chalcopyrite N₂SiZn(110) surface | ML-r²SCAN+rVV10 | VBM depth below vacuum: 6.1 eV
amorphous Zn57Gd25Hf18 oxide | ML-r²SCAN with HSE06's shift (remark: a learned potential made the glass; this method failed a lab check) | predicted optical band gap Eg from the Tauc plot: 3.7 eV
ClO₂SbSr [Cmcm] | ML-r2SCAN meta-GGA | predicted bandgap: 3.5 eV
LaNdRhIrO6 [R3], (11-20) surface | ML-r2SCAN meta-GGA | E_surf: 1.6 J m⁻²